{"formula": "CdCu₂Sr₄Tl₂O₁₀", "sg": "I4/mmm, tetragonal", "xc": "ML-r2SCAN meta-GGA", "estimated band gap [eV]": 0.00}
{"formula": "TiPd6Cu", "sg": "P4/mmm", "xc": "ML-r2SCAN meta-GGA", "estimated band gap [eV]": 0.00}